Surrogate-model predictions

{"formula": "4H-SiC", "case": "Sc at a C site paired with an extra, interstitial Co atom", "xc": "ML-HSE06", "remark": "shallow levels aren't counted", "E_C − ε(0/-1) [eV]": 0.11}
{"formula": "ZnTe", "sg": "F-43m", "case": "single F interstitial immediately neighbouring interstitial N", "xc": "estimated HSE06", "remark": "shallow levels aren't counted", "0/-1 transition level relative to the CBM (downward) [eV]": 1.51}
{"formula": "Hf0.5Zr0.5O2 in hafnia's polar orthorhombic form, with Hf and Zr in alternate (001) planes", "case": "Sc on the Hf site beside As replacing a Hf atom", "xc": "ML-estimated HSE06", "remark": "shallow levels aren't counted", "+1/0 level below the conduction band minimum [eV]": 4.91}
{"formula": "zinc-blende GaP", "case": "one O atom in an interstitial position as a nearest neighbour of Sr at a site normally held by Ga", "xc": "estimated HSE06", "remark": "shallow levels aren't counted", "charge transition level (0/-1) below the conduction band minimum [eV]": 1.86}
{"formula": "silicon", "case": "P on Si's site next to interstitial Co", "xc": "ML-predicted HSE06", "remark": "shallow levels aren't counted", "distance of the +1/0 level below the conduction band [eV]": 0.29}
{"formula": "Si2N2O", "sg": "Cmc21", "case": "Hf on Si's site next to Hf on Si's site", "xc": "estimated HSE06", "remark": "shallow levels aren't counted", "energy of the +1/0 transition below the conduction band bottom [eV]": 6.49}
{"formula": "alpha-Al2O3", "sg": "R-3c", "case": "Li on Al's site next to interstitial Be", "xc": "estimated HSE06", "remark": "shallow levels aren't counted", "transition level below conduction band (+1/0) [eV]": 7.46}